{"formula": "Ca2InNb3O10", "sg": "P21", "case": "(100) surface, from the bulk band edges", "xc": "ML-HSE06", "E_vac − E_VBM [eV]": 5.42}
{"formula": "a-Al2O3 with a Ta3Ba overlayer, interfacial oxygen 7 nm⁻²", "xc": "ML-r2SCAN", "remark": "a learned potential made the glass; this method failed a lab check", "eWF [eV]": 3.16}
{"formula": "film of HfSiS(001) [P4/nmm] on ZrSiO4(110) [I4_1/amd]", "xc": "ML-r²SCAN+rVV10", "remark": "this method failed a lab check", "work of separation (WoS) [J/m2]": 0.32}
{"formula": "monolayer arsenene on Mg(0001)", "xc": "ML-r²SCAN+rVV10", "unrelaxed work of adhesion [J/m2]": 0.47}
{"formula": "YSi", "sg": "P213", "case": "(110) surface", "xc": "ML-r2SCAN", "work function Φ [eV]": 3.54}
{"formula": "rhombohedral Ta15Ti2V4Si6Sn3", "sg": "R-3m, no. 166", "xc": "ML-r2SCAN", "heat of formation [eV atom⁻¹]": -0.36}
{"formula": "LiBiF4", "sg": "I41/amd", "xc": "ML-r2SCAN", "effective mass (holes) [m0]": 2.19}
{"formula": "a-SiO2 with a Be overlayer", "xc": "ML-r2SCAN", "remark": "a learned potential made the glass", "unrelaxed W_sep [J/m2]": 1.79}
{"formula": "Hf2Ga3 on top of AlGaN2(000-1)", "xc": "ML-r²SCAN with HSE06 band edges", "remark": "this method failed a lab check", "n-type barrier height [eV]": 2.00}
{"formula": "orthorhombic RbReCl4 (rubidium rhenium chloride)", "sg": "Ama2, no. 40", "xc": "ML-r²SCAN+rVV10", "effective mass of electrons [m0]": 21.0}
{"formula": "film of MgAu(111) [Pm-3m] on CaSe(100) [Fm-3m]", "xc": "ML-r²SCAN+rVV10", "remark": "this method failed a lab check", "work of separation (WoS) [J/m2]": 0.81}
{"formula": "a-Hf0.74Si0.14Sr0.12Ox", "xc": "ML-r²SCAN+rVV10", "remark": "a learned potential made the glass", "energy of formation from the elements [eV atom⁻¹]": -3.60}